{"formula": "amorphous Zr80Si20 oxide", "xc": "ML-r²SCAN+rVV10", "remark": "a learned potential made the glass", "density [g/cm3]": 4.88}
{"formula": "As2O8W", "sg": "No. 12", "xc": "ML-HSE06", "predicted band-gap energy [eV]": 3.75}
{"formula": "lead (111) contact to 1L lead iodide", "xc": "ML-r²SCAN+rVV10", "unrelaxed work of adhesion [J m⁻²]": 0.25}
{"formula": "NbPd3/cadmium selenide (10-10) interface", "xc": "ML-r²SCAN with HSE06 band edges", "remark": "this method failed a lab check", "n-type Schottky barrier [eV]": -0.03}
{"formula": "In0.125Al0.5625Ga0.3125As0.9375P0.0625/In0.25Ga0.75As0.6875P0.3125 interface, (001) orientation, at the in-plane lattice constant of GaAs", "xc": "ML-HSE06 + spin-orbit coupling", "remark": "this method failed a lab check", "electron barrier from In0.125Al0.5625Ga0.3125As0.9375P0.0625 into In0.25Ga0.75As0.6875P0.3125 [eV]": -0.37}
{"formula": "O2Si", "sg": "No. 154", "case": "P(Si) defect", "xc": "ML-HSE06", "remark": "further charges may be stable", "trap level E_t − E_v (−/0) [eV]": 6.21}
{"formula": "amorphous Al72Hf28 oxynitride with 50% N", "xc": "ML-r²SCAN+rVV10", "remark": "a learned potential made the glass", "per-atom formation energy [eV atom⁻¹]": -2.36}
{"formula": "Dy2MgS7U2", "sg": "No. 1", "xc": "ML-r²SCAN", "elastic shear modulus [GPa]": 37.0}
{"formula": "amorphous Si19.6Ti8.6Y6.2O65.6", "xc": "ML-HSE06", "remark": "a learned potential made the glass", "predicted E_g (with band tails) [eV]": 4.65}
{"formula": "Mo on amorphous HfSiO4 with 7 O/nm² between them", "xc": "ML-r²SCAN", "remark": "a learned potential made the glass; this method failed a lab check", "Φ_m,eff [eV]": 4.74}
{"formula": "(100)-oriented Ca2Ge3O8 surface", "sg": "No. 12", "case": "from the bulk band edges", "xc": "ML-r²SCAN+U", "IP [eV]": 3.52}
{"formula": "(111)-oriented Cs4F10Ni3 surface", "sg": "No. 64", "xc": "ML-r²SCAN", "IP [eV]": 4.71}
{"formula": "a-ZrO2 with a Sr3Al overlayer", "xc": "ML-r²SCAN", "remark": "a learned potential made the glass; this method failed a lab check", "Φ_m,eff [eV]": 3.53}
{"formula": "Gd12Ta3SbO28", "sg": "C2/m", "xc": "ML-DD-RSH-CAM with spin-orbit coupling", "predicted band-gap energy [eV]": 6.10}
{"formula": "Ca2La2O5", "sg": "No. 64", "xc": "ML-r²SCAN", "effective mass of electrons [mₑ]": 1.73}
{"formula": "(100)-oriented Cd4Mn7O24U4Zn surface", "sg": "No. 2", "xc": "an ML model of the study of adsorption in HSE06+D4 (starting from r²SCAN+rVV10's structures)", "adsorption energy E_ads of CO calculated using HSE06 with the D4 dispersion correction [eV]": -0.52}
{"formula": "InAsP (P fraction 0.4375)/InAlP (In fraction 0.9375) interface, (001) orientation, at the in-plane lattice constant of InP", "xc": "ML-HSE06 + spin-orbit coupling", "remark": "this method failed a lab check", "hole barrier from InAs0.5625P0.4375 into In0.9375Al0.0625P [eV]": 0.37}
{"formula": "InAsP (P fraction 0.1875)/InAlAs (In fraction 0.75) interface, (001) orientation, at the in-plane lattice constant of InAs", "xc": "ML-HSE06 + spin-orbit coupling", "remark": "this method failed a lab check", "electron barrier from InAs0.8125P0.1875 into In0.75Al0.25As [eV]": 0.23}
{"formula": "Gd3Si5 on 3C-SiC(001)", "xc": "ML-r²SCAN with HSE06 band edges", "remark": "this method failed a lab check; 4f levels left out", "n-type Schottky barrier [eV]": 0.28}
{"formula": "(010)-oriented B10H17 surface", "sg": "No. 2", "xc": "ML-r²SCAN+rVV10", "IP [eV]": 6.75}
{"formula": "Ba0.5Sr0.5TiO3/SrZr0.5Sn0.5O3 interface, (001) orientation, at the in-plane lattice constant of NdGaO3", "xc": "an ML model of a dielectric-dependent hybrid + spin-orbit coupling", "remark": "this method failed a lab check", "hole barrier from Ba0.5Sr0.5TiO3 into SrZr0.5Sn0.5O3 [eV]": 1.02}
{"formula": "Al0.6875Ga0.3125As0.4375P0.5625/aluminum phosphide interface, (001) orientation, at the in-plane lattice constant of GaP", "xc": "ML-HSE06 + spin-orbit coupling", "remark": "this method failed a lab check", "electron barrier from Al0.6875Ga0.3125As0.4375P0.5625 into AlP [eV]": -0.22}
{"formula": "monolayer WS2 on VN(100)", "xc": "ML-r²SCAN+rVV10", "unrelaxed work of adhesion [J m⁻²]": 0.57}
{"formula": "Pt7Cu on InAlAs2(110)", "xc": "ML-r²SCAN with HSE06 band edges", "remark": "this method failed a lab check", "n-type Schottky barrier [eV]": 0.55}
{"formula": "β-(Al0.75Ga0.25)2O3/β-Ga2O3 interface, (010) orientation, at the in-plane lattice constant of β-Ga2O3", "xc": "an ML model of a dielectric-dependent hybrid + spin-orbit coupling", "remark": "this method failed a lab check", "hole barrier from β-Al1.5Ga0.5O3 into β-Ga2O3 [eV]": -0.12}
{"formula": "(10-11)-oriented As2BaIn2 surface", "sg": "No. 194", "case": "from the bulk band edges", "xc": "ML-HSE06", "IP [eV]": 2.83}
{"formula": "AlAs0.4375Sb0.5625/GaSb on InAs(001)", "xc": "ML-HSE06 + spin-orbit coupling", "remark": "this method failed a lab check", "electron barrier from AlAs0.4375Sb0.5625 into GaSb [eV]": -0.11}
{"formula": "Ac2AgFrS4", "sg": "No. 63", "xc": "ML-r²SCAN+rVV10, without spin-orbit coupling, averaged at 300 K, over all directions", "average effective mass of holes [mₑ]": 1.63}
{"formula": "BaCu2O2 (001) on top of DyNiSb (100)", "xc": "ML-r²SCAN+rVV10", "remark": "this method failed a lab check", "interface separation energy [J m⁻²]": 1.85}
{"formula": "lead (001)–molybdenum trioxide (100) (molybdite structure) interface", "xc": "ML-r²SCAN+rVV10 with HSE06 band edges", "n-type Schottky barrier [eV]": 0.43}
{"formula": "Al", "sg": "No. 225", "case": "dilute Rh solute", "xc": "ML-r²SCAN", "enthalpy of solution from the pure element [eV]": -2.19}
{"formula": "BiCsO6W", "sg": "No. 74", "xc": "ML-r²SCAN+U", "hole effective mass m_h* [mₑ]": 2.60}